Estimated by a model fitted to DFT

When the Mn_Hf-Ta_Hf pair in baddeleyite-type HfO2 is calculated with ML-predicted HSE06 (remark: shallow levels aren't counted), the transition level above valence band (+3/+2) is 0.28 eV.
When zirconium substituting for aluminum paired with an extra, interstitial fluorine atom in α-Al2O3 (R-3c) is calculated with ML-estimated HSE06, the fixed-charge binding energy for Zr_Al(+1) + F_i(+1) → Zr_Al–F_i(+2) is 0.04 eV.